Estimates for ideal, clean interfaces

According to estimated r2SCAN+rVV10, P-3m1 Ti2O(01-11) on I-42m Cu2HgSiTe4(110) (remark: this method failed a lab check: work of separation) has a work of separation (WoS) of 1.94 J/m².
At the estimated r2SCAN+rVV10 level, the Mo-terminated strontium molybdate(IV) (001) (cubic perovskite structure)–palladium (111) interface (remark: this method has passed no lab check, and failed one on pairs that react) shows an interfacial cleavage energy of 2.34 J/m².
At the estimated r2SCAN+rVV10 level, a magnesium (10-10) [P63/mmc]/titanium monoboride (101) [Pnma] junction shows a work of separation (WoS) of 2.47 J/m².
At the estimated r2SCAN+rVV10 level, a PtCoO2 (0001) [R-3m]/zinc telluride (111)A [F-43m] junction (remark: this method failed a lab check: work of separation) shows a work of separation (WoS) of 2.57 J/m².
At the estimated r2SCAN+rVV10 level, Immm V3B4(001) on I-4 Ni3P(110) shows a work of separation (WoS) of 4.96 J/m².
According to estimated r2SCAN+rVV10, a niobium nitride (100) [Fm-3m]/aluminum antimonide (110) [F-43m] junction (remark: this method failed a lab check: work of separation) has a work of separation (WoS) of 0.96 J/m².
At the estimated r2SCAN+rVV10 level, an Y6WO12 (10-11) [R-3]/BaMg2Bi2 (0001) [P-3m1] junction shows a work of separation (WoS) of 1.78 J/m².
At the estimated r2SCAN+rVV10 level, Fm-3m NbN(100) on P42/mnm CoGa3(001) shows a work of separation (WoS) of 2.05 J/m².
According to estimated r2SCAN+rVV10, a PrCd (111) [Pm-3m]/calcium fluoride (110) [Fm-3m] junction (remark: this method failed a lab check: work of separation) has a work of separation (WoS) of 0.81 J/m².
According to estimated r2SCAN+rVV10, a Nb2Se3 (10-1) [P21/m]/Mo5Ge3 (110) [I4/mcm] junction has a work of separation (WoS) of 1.44 J/m².
According to estimated r2SCAN+rVV10, a CdZnTe2 (112) [P-4m2] [zincblende (110)]/Na3OCl (110) [Pm-3m] junction has a work of separation (WoS) of 0.89 J/m².
At the estimated r2SCAN+rVV10 level, a BaPd (111) [Cmcm]/LiPd (10-11) [P-6m2] junction shows a work of separation (WoS) of 1.47 J/m².
At the estimated r2SCAN+rVV10 level, a Ti5Si4 (001) [P41212]/potassium hexachlorostannate (100) [Fm-3m] junction (remark: this method failed a lab check: work of separation) shows a work of separation (WoS) of 1.24 J/m².
According to estimated r2SCAN+rVV10, the palladium silicide (11−21) (Fe2P structure)–scandium (0001) interface (remark: this method has passed no lab check, and failed one on pairs that react) has an interfacial cleavage energy of 3.73 J/m².
At the estimated r2SCAN+rVV10 level, a sodium yttrium sulfide (10-14) [R-3m]/strontium zirconate (101) [Pnma] junction shows a work of separation (WoS) of 1.71 J/m².
At the estimated r2SCAN+rVV10 level, a rhodium (111) [Fm-3m]/tungsten mononitride (0001) [P-6m2] junction shows a work of separation (WoS) of 6.3 J/m².
According to estimated r2SCAN+rVV10, a NbRuSb (110) [F-43m]/lead titanate (110) [Pm-3m] junction has a work of separation (WoS) of 2 J/m².
According to estimated r2SCAN+rVV10, Fm-3m PrH2(110) on P-6m2 WC(10-11) has a work of separation (WoS) of 2.75 J/m².
At the estimated r2SCAN+rVV10 level, I4/mcm W2B(101) on I4/mmm Gd2BiO2(103) shows a work of separation (WoS) of 2.69 J/m².
According to estimated r2SCAN+rVV10, the Sr-terminated SrVO3 (001) (cubic perovskite structure)–niobium (110) interface (remark: this method has passed no lab check, and failed one on pairs that react) has an interfacial cleavage energy of 1.76 J/m².
According to estimated r2SCAN+rVV10, Cmcm LaRh(010) on Pbam Ru5Si3(100) has a work of separation (WoS) of 2.93 J/m².
According to estimated r2SCAN+rVV10, a manganese aluminum (001) [P4/mmm]/LaGa2 (10-11) [P6/mmm] junction has a work of separation (WoS) of 2.47 J/m².
At the estimated r2SCAN+rVV10 level, a platinum monogermanide (001) [Pnma]/magnesium ditelluride (100) [Pa-3] junction (remark: this method failed a lab check: work of separation) shows a work of separation (WoS) of 0.83 J/m².
At the estimated r2SCAN+rVV10 level, a MgAg (100) [Pm-3m]/titanium monoselenide (10-10) [P63/mmc] junction shows a work of separation (WoS) of 1.04 J/m².